Note: every value here is a machine-learned estimate of the named method's result; none was calculated or measured. Some random noise has been added.

System: Be on a lattice site adjacent to interstitial O (Be_{Ge}–O_{i}) in α-germanium; functional: ML-predicted hybrid DFT (HSE06); E_bind (positive means attraction) for neutral pair from neutral constituents: 1.28 eV.
With exchange and correlation described by ML-predicted hybrid DFT (HSE06), the interstitial binding energy (relative to the existing neutral cluster and a distant neutral interstitial, positive if bound) for an interstitial lithium atom added to a complex of one vacancy and four Zn on adjoining lattice sites in elemental silicon-I is 1.33 eV.
For the Au-Hf pair (Auᵢ–Hfᵢ) in zinc-blende SiGe (an ordered alloy), the ML-predicted hybrid DFT (HSE06) binding energy (positive if they attract) (between neutral defects) is 1.70 eV.
The table lists the ML-predicted hybrid DFT (HSE06) binding energy of the complex (positive means attraction) for neutral defects for the As_Ge–Pd_Ge complex in zinc-blende Si₀.₅Ge₀.₅ (compositionally ordered alloy) as 1.6 eV.
In this work, the binding energy (positive if they attract) (between neutral defects) for the B-Sc pair (Bᵢ–Scᵢ) in Si at the ML-predicted hybrid DFT (HSE06) level is 2.3 eV.
In ML-predicted hybrid DFT (HSE06), the binding energy Eb (neutral pair from neutral constituents, > 0 is attractive) associated with a complex of Ni incorporated on the Ge sublattice and a vanadium interstitial defect in zinc-blende Si0.5Ge0.5 (modeled as an ordered alloy) is 1.9 eV.
For a system consisting of the complex formed when interstitial vanadium joins a complex of one vacancy and two Ge on adjoining lattice sites in diamond cubic Si (remark: all defects neutral), the ML-predicted hybrid DFT (HSE06) interstitial trapping energy is 3.1 eV.
What does ML-predicted hybrid DFT (HSE06) give for the attachment energy (one extra neutral interstitial joining a neutral cluster, positive if bound) of the defect in α-germanium made by adding hydrogen at an interstitial site to a vacancy whose nearest neighbours include two Sb? 2.1 eV.
For the (S(Si) + Cr(i)) complex in zinc-blende SiGe (alloy in an ordered configuration), the binding energy (positive if they attract) (between neutral defects) at the ML-predicted hybrid DFT (HSE06) level of theory is 0.6 eV.
For the Eb (neutral pair from neutral constituents, positive if bound) of a Na atom occupying a Si lattice site next to the Ru interstitial in zinc-blende SiGe (F-43m, no. 216, ordered alloy structure), ML-predicted hybrid DFT (HSE06) yields 2.29 eV.
For molybdenum at an interstitial site trapped by a vacant site bordered by one Sn in substitutional positions in α-germanium (remark: all defects neutral), ML-predicted hybrid DFT (HSE06) gives the interstitial-to-cluster binding energy as 2.26 eV.
The ML-predicted hybrid DFT (HSE06) prediction for the sequential binding energy (energy with which the preformed neutral cluster holds one further neutral interstitial) of an interstitial zirconium atom trapped by a dopant-vacancy complex of composition Al4V in silicon-I is about 1.65 eV.
The ML-predicted hybrid DFT (HSE06) total binding energy for a single Be2SV defect in α-germanium (remark: all defects neutral) is about 3.6 eV.
Going by ML-predicted hybrid DFT (HSE06), the binding energy of the complex (neutral defects, positive means attraction) for the Bi(Si)–O(Si) pair in zinc-blende Si0.5Ge0.5 (F-43m, long-range-ordered alloy) should be about 0.83 eV.
Entry for a vacant site bordered by two N in substitutional positions in diamond-cubic Ge with the Cu_i defect attached: ML-predicted hybrid DFT (HSE06) incremental binding energy (separate cluster and interstitial minus the combined complex, all neutral) = 3.0 eV.
Here the Eb (neutral pair from neutral constituents, energy cost of separating the pair) for the Y–O complex (Y_Ge–O_Ge) in diamond-cubic Ge is given by ML-predicted hybrid DFT (HSE06) as 3.7 eV.
